Read every value below as a machine-learned estimate of what the stated method would give, not as a calculation or measurement. Some random noise has been added.

Based on ML-predicted HSE06 hybrid DFT, the E_bind (positive = bound) for neutral pair from neutral constituents for Sb replacing P paired with vanadium replacing Ga in GaP is estimated at about 0.17 eV.
Checked the ML-predicted HSE06 hybrid DFT neutral-pair binding energy (positive when the pair is more stable than its separate neutral parts) for a vacancy on the W sublattice adjacent to Be occupying one W site in WS2 monolayer and got about 1.28 eV.
If ML-predicted HSE06 hybrid DFT is used for Pt on Al's site next to Se on O's site in α-Al2O3 (R-3c), the resulting E_bind for neutral defects (> 0 is attractive) is 1.7 eV.
Evaluating the complex binding energy for neutral pair from neutral constituents (positive if bound) for Br incorporated on the Se sublattice neighboring La incorporated on the Zn sublattice (Br_{Se}–La_{Zn}) in zinc blende SeZn with ML-predicted HSE06 hybrid DFT gives 0.06 eV.
We report the ML-predicted HSE06 hybrid DFT complex binding energy for neutral defects (positive = bound) for a complex of B in an interstitial position and Sc in an interstitial position (Bᵢ–Scᵢ) in rhombohedral perovskite AlLaO₃ as 1.4 eV.
In the case of the bismuth-fluorine pair (Bi_Se–Fᵢ) in 2H-WSe₂, the binding energy of the complex for neutral pair from neutral constituents (positive if bound) from ML-predicted HSE06 hybrid DFT is 0.59 eV.
Modelling the Ag_i–Au_i pair in zinc-blende gallium arsenide with ML-predicted HSE06 hybrid DFT, one finds that the pairing energy (energy released on pairing) for neutral defects is 1.3 eV.
Checked the ML-predicted HSE06 hybrid DFT binding energy (positive if they attract) (between neutral defects) for Cl on O's site next to interstitial Ag in cubic Y2O3 (Ia-3) and got -0.4 eV.
For the pair binding energy for neutral pair from neutral constituents (isolated defects minus complex) for a pair made of lithium replacing cadmium and the iron interstitial in cubic cadmium(II) telluride, the ML-predicted HSE06 hybrid DFT value is about 1.8 eV.
Within ML-predicted HSE06 hybrid DFT, the binding energy (positive means attraction) for neutral pair from neutral constituents for the gold–vacancy complex (Au$_\text{i}$–V$_\text{La}$) in rhombohedral LaAlO$_{3}$ (R$\bar{3}$c, No. 167) comes to about 6.62 eV.
System: a pair made of tin replacing titanium and nickel replacing titanium in antiferrodistortive SrTiO₃; functional: ML-predicted HSE06 hybrid DFT; association energy (energy cost of separating the pair) for neutral pair from neutral constituents: 0.3 eV.
For the binding energy of the complex for neutral defects (energy released on pairing) of a selenium–scandium defect pair (Se_O–Sc_Ti) in rutile TiO2, ML-predicted HSE06 hybrid DFT yields about 0.6 eV.
According to ML-predicted HSE06 hybrid DFT, the binding energy (neutral defects, energy cost of separating the pair) for Co at an interstitial site paired with S at an interstitial site (Coᵢ–Sᵢ) in GaSb equals 1.4 eV.
The predicted binding energy (positive if they attract) (between neutral defects) for interstitial Au next to interstitial Cu in zinc-blende ZnS (F-43m), using ML-predicted HSE06 hybrid DFT, is 1.9 eV.
The ML-predicted HSE06 hybrid DFT functional places the pairing energy (energy cost of separating the pair) for neutral pair from neutral constituents for Au on Ti's site next to Sc on Ti's site in tetragonal SrTiO3 (I4/mcm) at about 0.2 eV.
Next is a pair made of Pd at an interstitial site and an Y-for-Al substitution in corundum (Al2O3), where ML-predicted HSE06 hybrid DFT puts the binding energy (neutral pair from neutral constituents, energy released on pairing) at 1.06 eV.
Within ML-predicted HSE06 hybrid DFT, the binding energy (positive if they attract) (between neutral defects) for a vanadium-on-Zn substitution paired with a Pd-on-Zn substitution in cubic ZnTe (F-43m, cubic) comes to 0.90 eV.
Estimated binding energy Eb (isolated defects minus complex) for neutral defects for a defect pair of a platinum substitutional on yttrium and boron at an interstitial site in cubic yttrium oxide (Ia-3, cubic) (ML-predicted HSE06 hybrid DFT): about 3.49 eV.
